# A fitted model's guesses for known or invented materials

| compound | symmetry | case | method | remark | result |
|---|---|---|---|---|---|
| Fr2Cs2CeNp4USe12 | Pmmn | - | ML-r2SCAN+rVV10 | - | mh* 5.8 m0 |
| Pt2LaPd | Pnma | - | ML-r2SCAN meta-GGA | - | predicted E_gap 0.00 eV |
| β-AlGaO3/β-In0.5Al1.5O3 heterojunction on a (001) β-Al1.25In0.5Ga0.25O3 substrate | - | - | an ML model of a dielectric-dependent hybrid + SOC | this method failed a lab check | CBO (β-Al1.5In0.5O3 − β-AlGaO3) -0.05 eV |
| Cs2LiLaGa4O8 | P-1 | temperature: 300 | ML-r2SCAN meta-GGA | - | lattice contribution to the thermal conductivity at 300 K (directional average, single isotope per element, r2SCAN + BTE) 1.73 W/(m K) |